Al1 In2 P3 (Pmn21, No. 31), (0 1 0) surface | an ML model of the study of adsorption in HSE06+D4 (starting from r²SCAN's structures) | energy of adsorption of H2O from the D4-corrected HSE06 hybrid functional -0.84 eV
Fe13Ir3 (P4/mmm), (112) surface | ML-RPBE | energy of hydrogen adsorption with the revised Perdew–Burke–Ernzerhof (RPBE) functional -0.59 eV